Estimates, from a fitted model

Columns: ML-estimated elastic constant C44 [GPa]; ML-estimated enthalpy of formation from the elements [eV/atom]
ScCoAl = 65, -0.52
LiCr2 = 47.1, 0.17
Na3RhPbCl10 = 8.5, -1.3
TeSnV = 31.6, -0.35
Na3LiCr2O8 = 22.1, -2.0
Al0.8Ni0.316Co6.004W0.88 = 146, -0.12
AuP = 15.5, -0.08
ZrFe = 55, -0.19